Estimated by a model fitted to DFT

## cubic GaAs, 1NN complex of P substituting for As with substitutional Cu on the Ga site
ML-HSE06 results
fixed-charge binding energy for Cu_Ga(-1) + P_As(0) → Cu_Ga–P_As(-1): 0.16 eV

## monoclinic Ga2O3, zinc replacing a gallium atom paired with a sodium atom at an interstitial site
estimated HSE06 results
neutral binding energy: 3.92 eV

## bulk hexagonal BN, complex of a single Y atom replacing B and O substituting for N at nearest-neighbour separation
ML-estimated HSE06 results
binding energy when E_F lies at the conduction band's bottom: 3.22 eV

## Si2N2O in Cmc21, C on N's site next to Y on Si's site
surrogate HSE06 results
binding energy of the complex formed via C_N(-1) + Y_Si(-1) → C_N–Y_Si(-2): -1.28 eV

## wurtzite GaN, nearest-neighbour pair of the Al_Ga substitutional defect and one Cu atom in place of a host Ga atom
surrogate HSE06 results
binding energy of the complex formed via Al_Ga(0) + Cu_Ga(0) → Al_Ga–Cu_Ga(0): 0.04 eV

## zinc-blende InP, nearest-neighbour pair of Be substituting for In and La on the In sublattice
estimated HSE06 results
pair binding energy (Be_In(-1) + La_In(0) → Be_In–La_In(-1)): 0.2 eV

## monoclinic HfO2, complex of a single Cu interstitial and interstitial F at nearest-neighbour separation
ML-predicted HSE06 results
binding energy (positive if they attract) (Cu_i(+1) + F_i(-1) → Cu_i–F_i(0)): 0.64 eV

## alpha-quartz SiO2 in P3221, Ga substituting for Si immediately neighbouring a single Be interstitial
surrogate HSE06 results
pair binding energy for a Fermi level at the valence band's top: 1.48 eV